All results below come from a machine-learned surrogate that estimates what the named method would give; none is a calculation or measurement. Some random noise has been added.

In the case of the Cd<sub>Ge</sub>–O<sub>i</sub> center in Ge, the binding energy of the complex (> 0 is attractive) for neutral pair from neutral constituents from ML-predicted HSE06 is 0.9 eV.
System: an extra Ta atom between lattice sites at the interface between Ta$_{2}$C (relaxed from COD 8101059) and Si (001) (remark: an idealized interface); functional: ML-predicted r²SCAN; energy of segregation (dopant at the optimal interface site minus dopant in the semiconductor): -2.3 eV.
The ML-predicted r²SCAN prediction for the energy of segregation (dopant at the optimal interface site minus dopant in the semiconductor) of a substitutional Ga atom at the interface of B$_{0.9}$Hf$_{0.1}$O$_{1.55}$ on Si (001) (remark: an idealized interface; a learned potential made the glass) is -0.1 eV.
Entry for α-Ge containing the S_i defect attached to a vacancy decorated with three Zn on adjacent substitutional sites: ML-predicted HSE06 trapping energy (energy released when the neutral cluster binds one more neutral interstitial) = 5.0 eV.
For the association energy for neutral defects (positive if bound) of the Bi–Ti complex (Bi_Zn–Ti_Zn) in zincblende ZnS (F-43m, cubic), ML-predicted HSE06 yields 1.11 eV.
